compound & space group & system & functional & remark & result \\
\hline
Zn2Cu(C5O5)2·6H2O & P-1 & - & ML-r2SCAN+rVV10 & - & bulk modulus B 35.1 GPa \\
Ac2GaBr & R-3m & - & ML-r²SCAN & - & shear modulus G 20.8 GPa \\
P63/mmc Be(0001) on F-43m BN(100) & - & - & ML-r2SCAN+rVV10 with HSE06 band edges & this method failed a lab check & Schottky barrier height for electrons 3.03 eV \\
P42/mnm MgTa2O6(101) on Pm-3m SrTiO3(100) & - & - & ML-r2SCAN+rVV10 with HSE06 band edges & - & valence band offset Ev(film) − Ev(substrate) -0.23 eV \\
HgBiP & Cmcm & - & ML-r2SCAN+rVV10 & - & estimated energy gap 0.00 eV \\
orthorhombic V2B3(010) on a cubic RuSi(100) substrate & - & - & ML-r2SCAN+rVV10 & this method failed a lab check & work of interfacial separation 4.68 J m-2 \\
ScGa in contact with InGaAs2(110) & - & - & ML-r²SCAN & - & interface energy per unit area -0.33 J m-2 \\
interface of ZnxCd1−xSe (x = 0.5) with GaAs1−xSbx (x = 0.9375), coherently strained to (001)-oriented In0.82Al0.18As & - & - & ML-HSE06 + SOC & this method failed a lab check & conduction band offset Ec(second layer) − Ec(first layer) 0.46 eV \\
interface of In0.3125Ga0.6875As0.0625Sb0.9375 with AlxGa1−xSb (x = 0.0625), coherently strained to (001)-oriented InAs & - & - & ML-HSE06 + SOC & this method failed a lab check & valence band offset Ev(first layer) − Ev(second layer) 0.10 eV \\
SrZrV2S8 & C2/m & - & ML-r²SCAN & - & effective mass of electrons 1.32 m_0 \\
Na2NbF6 & P42/mnm & - & ML-r²SCAN & - & formation enthalpy -3.21 eV/atom \\
SrAg2In2 & Pnma & (302)-oriented surface & ML-r²SCAN & - & specific surface energy 0.73 J m-2 \\
interface of In0.75Al0.25As0.625P0.375 with InP, coherently strained to (001)-oriented InSb & - & - & ML-HSE06 + SOC & this method failed a lab check & conduction band offset Ec(second layer) − Ec(first layer) 0.00 eV \\
Sc2Cu3Ga5 & Ibam & - & ML-r2SCAN, quasi-harmonic to first order & - & r²SCAN orientation-averaged coefficient of linear thermal expansion at 300 K 15.2 ×10⁻⁶ K⁻¹ \\
PuRhTa & P-62m & - & ML-r²SCAN & - & estimated energy gap 0.00 eV \\
HfSe2 monolayer contacted by Ca2N & - & - & ML-r2SCAN+rVV10 & - & rigid work of separation 1.83 J m-2 \\